Estimated by a model fitted to DFT

At the ML-predicted r2SCAN level, As migration by the vacancy mechanism in HfO2 (P21/c) (monoclinic, on O's site, paired with a vacancy of O, charge +1) shows a migration barrier of 2.83 eV.
According to surrogate HSE06, the first-neighbour pair formed by As at a site normally held by C and the Ti-on-Si substitution in 4H-SiC has a binding energy (positive if they attract) (As_C(+1) + Ti_Si(-1) → As_C–Ti_Si(0)) of 1.14 eV.